Machine-learning estimates for possibly hypothetical materials (not calculations)

With ML-r²SCAN, we obtain for tetragonal Ga5Sc4Ba in #123 a cohesive energy of 3.80 eV/atom. With ML-r²SCAN, we obtain for tetragonal Sn6Co3Fe2V in #123 a cohesive energy of 3.87 eV/atom.